Machine-learning estimates, not calculations

formula, symmetry, system, theory, result
α-quartz silicon dioxide, -, O–B complex (Oᵢ–B_Si), ML-estimated HSE06, binding energy (positive if they attract) (Fermi level at the valence band's top) 1.84 eV
monoclinic hafnia, "P2₁/c, monoclinic", Sn–Ag complex (Sn_Hf–Ag_Hf), estimated HSE06, binding energy (positive if they attract) (between neutral defects) 0.2 eV
2H-tungsten diselenide, -, H–Hf complex (Hᵢ–Hf_W), surrogate HSE06, binding energy (positive if they attract) (between neutral defects) 1.72 eV
monoclinic gallium(III) oxide, -, Si–Sc complex (Si_O–Sc_Ga), ML-predicted HSE06, binding energy (positive if they attract) (Sc_Ga(0) + Si_O(+5) → Sc_Ga–Si_O(+5)) 0.21 eV
2H-tungsten disulphide, "P6₃/mmc, hexagonal", vacancy–In complex (V_S–In_W), ML-estimated HSE06, binding energy (positive if they attract) (Fermi level at the valence band's top) 0.58 eV
bixbyite In2O3, Ia-3, Al on In's site next to Fe on In's site, estimated HSE06, binding energy (positive if they attract) (Fermi level at mid-gap) -0.01 eV
monoclinic zirconium dioxide, -, W–Li complex (W_Zr–Li_Zr), ML-estimated HSE06, binding energy (positive if they attract) (Li_Zr(0) + W_Zr(+2) → Li_Zr–W_Zr(+2)) 0.4 eV
HfZrO4, Pc, "C on Hf's site next to interstitial F, an ordered alloy", ML-estimated HSE06, binding energy (positive if they attract) (Fermi level at the conduction band's bottom) 0.25 eV
zincite (zinc(II) oxide), -, Cl–Cu complex (Clᵢ–Cu_Zn), estimated HSE06, binding energy (positive if they attract) (between neutral defects) 1.1 eV
3C-SiC, F-43m, Cl on C's site next to interstitial H, ML-estimated HSE06, binding energy (positive if they attract) (Cl_C(+1) + H_i(+1) → Cl_C–H_i(+2)) 1.89 eV
hexagonal lanthana, "P3̄m1, trigonal", F–Y complex (Fᵢ–Y_La), surrogate HSE06, binding energy (positive if they attract) (Y_La(0) + F_i(-1) → Y_La–F_i(-1)) 0.23 eV
wurtzite gallium(III) nitride, -, Sc–Hf complex (Sc_Ga–Hf_Ga), surrogate HSE06, binding energy (positive if they attract) (between neutral defects) 0.1 eV
tetragonal stannous oxide, -, vacancy–Zr complex (V_Sn–Zr_Sn), surrogate HSE06, binding energy (positive if they attract) (Zr_Sn(0) + v_Sn(-2) → Zr_Sn–v_Sn(-2)) 0.1 eV
rutile stannic oxide, -, W–Cl complex (W_Sn–Cl_O), surrogate HSE06, binding energy (positive if they attract) (Fermi level at the valence band's top) -0.94 eV
diamond cubic silicon, "Fd3̄m, cubic", vanadium interstitial next to N at a substitutional site, ML-estimated HSE06, binding energy (positive if they attract) (N_Si(-1) + vanadium_i(+1) → N_Si–vanadium_i(0)) 2.27 eV
beta-silicon nitride, "P6₃/m, hexagonal", vacancy–Ga complex (V_N–Ga_Si), surrogate HSE06, binding energy (positive if they attract) (Fermi level at the valence band's top) 2.07 eV
zinc blende gallium(III) arsenide, -, Fe–Zr complex (Feᵢ–Zr_Ga), estimated HSE06, binding energy (positive if they attract) (Zr_Ga(+1) + Fe_i(+1) → Zr_Ga–Fe_i(+2)) -0.2 eV
wurtzite AlN, P63mc, C on Al's site next to La on Al's site, ML-predicted HSE06, binding energy (positive if they attract) (C_Al(+1) + La_Al(0) → C_Al–La_Al(+1)) 0.82 eV
monoclinic IGZO (InGaZnO₄), "P2/m, monoclinic", "O–As complex (Oᵢ–As_Zn), compositionally ordered alloy", estimated HSE06, binding energy (positive if they attract) (between neutral defects) 1.55 eV
alpha-quartz germania, -, C–Al complex (C_Ge–Al_Ge), ML-estimated HSE06, binding energy (positive if they attract) (between neutral defects) 0.76 eV